Machine-learning estimates, not calculations

## Cmcm CaPtO3 (110) with a P63/mmc AlTi4N3 (0001) overlayer
ML-predicted r²SCAN+rVV10 results
remark: this method failed a lab check: work of separation
work of interfacial separation: 7.15 J/m²

## Cmcm NbB (010) with an I4/mcm Hf2Si (101) overlayer
ML-predicted r²SCAN+rVV10 results
work of interfacial separation: 4.4 J/m²